Output of a DFT surrogate for materials that may not exist (not calculations)

ML-HSE predicts that La2ZnTiO6 [I-43m] has a high-frequency dielectric constant ε$_{∞}$ of 4.60.

ML-r2SCAN with HSE06 band edges gives ScGa2 on AlN(000-1) (remark: this method failed a lab check) a Schottky barrier to the conduction band of 2.04 eV.

ML-r2SCAN+rVV10 predicts that amorphous Ge43S14Te43 (remark: a learned potential made the glass) has a ΔE$_{f}$ of 0.00 eV atom⁻¹.

ML-r²SCAN gives the cubic WNbIr$_{2}$ (210) surface [Fm-3m] a vacuum work function of 4.47 eV.

ML-r²SCAN gives the hexagonal NbCoB (0001) surface [P-62m] a vacuum work function of 4.06 eV.

ML-GGA-PBEsol predicts that the hexagonal Zr$_{4}$AlC$_{3}$ (10-12) surface [P6$_{3}$/mmc] has a vacuum work function of 3.34 eV.

ML-r²SCAN predicts that a-Ga$_{0.75}$Ta$_{0.25}$O$_{x}$N$_{y}$ (N/(N+O) = 0.23) (remark: a learned potential made the glass) has a predicted band gap including tail states of 2.84 eV.

ML-r2SCAN+rVV10 with HSE06 band edges gives Fm-3m Pd(110) on 4H SiC(11-20) (remark: this method failed a lab check) a Schottky barrier to the conduction band of 1.86 eV.

an ML model of a dielectric-dependent hybrid + SOC gives the PbTiO$_{3}$/BiScO$_{3}$ heterojunction, pseudomorphic on BiLuO$_{3}$(001) (remark: this method failed a lab check) a valence band offset of PbTiO$_{3}$ with respect to BiScO$_{3}$ of 0.38 eV.

ML-r2SCAN+rVV10 predicts that tetragonal Rb$_{2}$SeI$_{4}$ [I4/mmm] has an E$_{form}$ of -0.97 eV atom⁻¹.

an ML model of a dielectric-dependent hybrid + SOC gives the interface of CaTi₀.₅Sn₀.₅O₃ with KNb₀.₅Ta₀.₅O₃, strained to BiAl₀.₂₅Sc₀.₇₅O₃ (001) (remark: this method failed a lab check) a valence band offset of CaSn$_{0.5}$Ti$_{0.5}$O$_{3}$ with respect to KTa$_{0.5}$Nb$_{0.5}$O$_{3}$ of -0.34 eV.

ML-r2SCAN+rVV10 predicts that Nb(110) deposited on Nb$_{2}$O$_{5}$(110) (remark: this method failed a lab check) has a work of separation of 2.45 J/m^2.

an ML model of a dielectric-dependent hybrid + SOC predicts that the β-Al$_{1.25}$In$_{0.5}$Ga$_{0.25}$O$_{3}$/β-(Al$_{0.25}$Ga$_{0.75}$)$_{2}$O$_{3}$ heterojunction, pseudomorphic on β-Al$_{1.5}$Ga$_{0.5}$O$_{3}$(−201) (remark: this method failed a lab check) has a conduction band offset of β-Al$_{0.5}$Ga$_{1.5}$O$_{3}$ with respect to β-Al$_{1.25}$In$_{0.5}$Ga$_{0.25}$O$_{3}$ of -0.11 eV.

ML-r²SCAN predicts that B$_{30}$Fe$_{49}$Na$_{21}$ metallic glass (remark: a learned potential made the glass) has a mass density of 4.77 g cm⁻³.

ML-r²SCAN predicts that monoclinic Ba$_{2}$NdPaO$_{6}$ [P2$_{1}$/c] has a hole mass of 2.22 m0.

ML-HSE06 + SOC predicts that the In$_{0.5625}$Ga$_{0.4375}$As$_{0.0625}$P$_{0.9375}$/MgSSe (Se content 75%) heterojunction, pseudomorphic on Zn$_{0.5}$Cd$_{0.5}$Se(001) (remark: this method failed a lab check) has a conduction band offset of MgS$_{0.25}$Se$_{0.75}$ with respect to In$_{0.5625}$Ga$_{0.4375}$As$_{0.0625}$P$_{0.9375}$ of 0.64 eV.